Estimated by a model fitted to DFT

P4132 Ta3Al2C(100) on Ibam Ba2ZnBi2(010) was studied in surrogate r2SCAN+rVV10 (remark: this method failed a lab check: work of separation), where its work of separation equals 1.66 J/m².

Within surrogate r2SCAN+rVV10, Nb2Se(100) [C2/m] deposited on Ag2SeO4(011) [Fddd] (remark: this method failed a lab check: work of separation) is found to have a work of separation of 1.8 J/m².

Al(001)/Ti2N(111) was studied in surrogate r2SCAN+rVV10 (remark: this method has passed no lab check, and failed one on pairs that react), where its work of separation equals 2.83 J/m².

Fm-3m Cu(100) on P-3m1 Ag2BaS2(10-11) was studied in surrogate r2SCAN+rVV10 (remark: this method failed a lab check: work of separation), where its work of separation equals 1.21 J/m².

TiC(100) [Fm-3m] deposited on BaNb4O6(001) [P4/mmm] was studied in surrogate r2SCAN+rVV10, where its work of separation equals 2.54 J/m².

Within surrogate r2SCAN+rVV10, Au(001)/Mo-terminated Mo3Si(001) (remark: this method has passed no lab check, and failed one on pairs that react) is found to have a work of separation of 3.23 J/m².

Within surrogate r2SCAN+rVV10, NbRh3(100) [Pm-3m] deposited on LaS(100) [Fm-3m] is found to have a work of separation of 2.55 J/m².

SrY2O4(100) [Pnma] deposited on MoSe2(0001) [P6_3/mmc] was studied in surrogate r2SCAN+rVV10, where its work of separation equals 0.41 J/m².

Pm-3m Ni3Ge(100) on P2/c InTaO4(010) was studied in surrogate r2SCAN+rVV10 (remark: this method failed a lab check: work of separation), where its work of separation equals 2.18 J/m².

LuPO4(100) [I4_1/amd] deposited on BP(110) [F-43m] was studied in surrogate r2SCAN+rVV10, where its work of separation equals 0.4 J/m².

Ba2NF(01-12) [R-3m] deposited on Nd2O2Se(0001) [P-3m1] was studied in surrogate r2SCAN+rVV10, where its work of separation equals 0.47 J/m².

V3Si(110) [Pm-3n] deposited on SrTiO3(110) [Pm-3m] was studied in surrogate r2SCAN+rVV10 (remark: this method failed a lab check: work of separation), where its work of separation equals 2.58 J/m².

Within surrogate r2SCAN+rVV10, ThSe(100) [Fm-3m] deposited on FeNi3(111) [Pm-3m] is found to have a work of separation of 2.84 J/m².

YB2(11-20) [P6/mmm] deposited on ScGe2(001) [Cmcm] was studied in surrogate r2SCAN+rVV10, where its work of separation equals 2.36 J/m².

Fe3Si(110) [Fm-3m] deposited on ThIr5(10-10) [P6/mmm] was studied in surrogate r2SCAN+rVV10, where its work of separation equals 4.36 J/m².

Ru(0001) [P6_3/mmc] deposited on PrMg(111) [Pm-3m] was studied in surrogate r2SCAN+rVV10, where its work of separation equals 3.58 J/m².